Surrogate-model predictions

* CaF2 (Fm-3m), V_F defect paired with the N-on-F substitution at nearest-neighbour distance: ML-estimated HSE06 pair binding energy at total charge +1 0.46 eV
* alpha-quartz GeO2, La on Ge's site next to interstitial Cu: surrogate HSE06 binding energy (positive if they attract) (La_Ge(0) + Cu_i(+1) → La_Ge–Cu_i(+1)) 1.57 eV
* diamond-cubic Ge (Fd-3m), 1NN complex of Au occupying one Ge site with the P_Ge substitutional defect: surrogate HSE06 defect-pair binding energy for Au_Ge(-2) + P_Ge(+1) → Au_Ge–P_Ge(-1) 0.91 eV
* monoclinic HfO2, N on O's site next to Sc on Hf's site: estimated HSE06 complex binding energy with E_F at the host's own trapped hole's level 1.22 eV
* 4H-SiC, substitutional B on the Si sublattice paired with a Pt atom occupying a Si site: surrogate HSE06 neutral-state association energy 0.8 eV
* wurtzite ZnO, nearest-neighbour configuration of a single Re atom replacing Zn and substitutional Hf on the Zn site: ML-estimated HSE06 energy gain upon Hf_Zn(+2) + Re_Zn(+1) + e⁻ → Hf_Zn–Re_Zn(+2) -0.34 eV
* wurtzite AlN (P63mc), complex of Ge in place of one Al atom and a Cr_i interstitial: ML-HSE06 binding energy of the complex formed via Ge_Al(+1) + Cr_i(+3) → Ge_Al–Cr_i(+4) -1.73 eV
* alpha-quartz SiO2 (P3221), C on O's site next to interstitial vanadium (V, which isn't a vacancy): surrogate HSE06 binding energy (positive if they attract) (C_O(+2) + vanadium_i(+2) → C_O–vanadium_i(+4)) -1.59 eV